Estimates, from a fitted model

Table. ML-estimated Debye temperature [K].
Na3B3P3H20, 340
OIr2P2, 330
YbZn2Sb1.9As0.1, 200
ScGe3, 370
TbDy2Si2C, 350
Nb5SiP2, 440
LaSi12Co4, 600
Ibam Cs2CoSe2, 130
Ba2.67La0.33SnBi2Se8, 190
BiP2, 220
FTa3, 280
YB2Rh3, 520
PtBiS, 200
HoCr2Ga10, 320
Os0.2Ru0.8, 520
Nd2CdGe2, 280